{"formula": "CaRuSb", "sg": "Pnma, No. 62", "xc": "ML-r2SCAN", "ρλ [×10⁻¹⁶ Ω m²]": 18.6}
{"formula": "Cs4Be6Cr2S11", "sg": "Ibam, No. 72", "case": "300 K", "xc": "ML-r2SCAN", "κph ∥ c [W/m·K]": 1.58}
{"formula": "Ti2PdAu2", "sg": "P6_3mc, No. 186", "xc": "ML-r2SCAN", "root mean square (RMS) electron velocity on the Fermi surface [×10⁵ m/s]": 2.40}
{"formula": "Si0.5Ge0.5–Si0.40625Ge0.59375 heterointerface, pseudomorphic on Si(001)", "xc": "ML-HSE06 + SOC", "estimated band gap of Si0.40625Ge0.59375 [eV]": 0.70}
{"formula": "CoBF6(-212) surface", "sg": "P-1, No. 2", "xc": "ML-r2SCAN+U+rVV10", "estimated surface electronic gap [eV]": 1.71}
{"formula": "K2Co3S4", "sg": "Fmmm, No. 69", "xc": "ML-r2SCAN+rVV10", "largest magnetic moment from the spin density integrated over an atomic sphere [Bohr magnetons]": 1.89}
{"formula": "Cs4IrSe4", "sg": "C2/m", "xc": "ML-HSE06", "sub-gap reflectivity R": 0.126}
{"formula": "Y2(SO3)3", "sg": "P6_3/m, No. 176", "xc": "ML-r2SCAN", "estimated direct band gap deformation potential ∂Eg,dir/∂ln V [eV]": -0.49}
{"formula": "Tl2CoCl4", "sg": "Cm, No. 8", "xc": "ML-r2SCAN+rVV10", "formation enthalpy with spin-orbit coupling [eV/atom]": -1.03}
{"formula": "MnZrSe3", "sg": "P2_1/m, No. 11", "case": "300 K", "xc": "ML-r2SCAN+rVV10", "frequency at 90% cumulative lattice thermal conductivity [cm-1]": 121}
{"formula": "LaAgAs", "sg": "P63/mmc", "xc": "ML-r2SCAN", "ρλ [×10⁻¹⁶ Ω m²]": 27.6}
{"formula": "La2Y3PdTe6", "sg": "C2/m", "xc": "ML-r2SCAN+rVV10", "average imaginary part of the interband relative permittivity (800–2500 nm)": 9.8}
{"formula": "MgTi2Au", "sg": "P4/mmm, No. 123", "xc": "ML-r2SCAN", "longitudinal wave velocity [km s⁻¹]": 4.78}
{"formula": "Mg4Pt5Ag", "sg": "P4/mmm, No. 123", "xc": "ML-r2SCAN", "longitudinal wave velocity [km s⁻¹]": 4.18}
{"formula": "Ba2CdB6O12", "sg": "R-3, No. 148", "case": "neutral missing Ba atom, at the Ba-rich extreme", "xc": "ML-r2SCAN", "change in net magnetisation [Bohr magnetons]": 1.98}
{"formula": "V5Si3 (110) [I4/mcm] on top of SrTl (111) [Pm-3m]", "xc": "ML-r2SCAN+rVV10", "ΔΦ (V5Si3 relative to SrTl) [eV]": 0.78}
{"formula": "Al2SnO4", "sg": "Ama2", "xc": "ML-r2SCAN shifted to the HSE06 gap", "refractive index n in the crystallographic c direction at λ = 589 nm": 1.89}
{"formula": "Fr8Be7ZnGa8F48", "sg": "P2_1, No. 4", "xc": "ML-r2SCAN shifted to the HSE06 gap", "long-wavelength refractive-index anisotropy": 0.0025}
{"formula": "LiGaSn", "sg": "F-43m, No. 216", "xc": "ML-HSE06", "estimated Eg^dir [eV]": 0.81}
{"formula": "SrMn2TeO8", "sg": "P2_1/c, No. 14", "case": "antisite Mn on the Te sublattice, growth conditions giving the lowest defect formation energy", "xc": "ML-r2SCAN with HSE06 band edges", "remark": "further charges may be stable", "formation energy at the VBM for charge state -1 [eV]": 3.07}
{"formula": "ordered Mg0.5Cd0.5Te", "sg": "P-3m1, No. 164", "xc": "ML-r2SCAN+rVV10", "Young modulus [GPa]": 60}
{"formula": "KCoO2", "sg": "P4/nmm, No. 129", "case": "300 K", "xc": "ML-r2SCAN+U", "frequency at 50% cumulative lattice thermal conductivity [cm-1]": 77.4}
{"formula": "BiRuAsO", "sg": "P4/nmm, No. 129", "xc": "ML-r2SCAN", "spectral reflectance R(λ) at 650 nm [%]": 46.5}
{"formula": "BaCuSbTe3", "sg": "P2_1/m, No. 11", "xc": "ML-r2SCAN+rVV10 shifted to the HSE06 gap", "estimated energy difference ΔE (absorption onset minus band gap) [eV]": 0.525}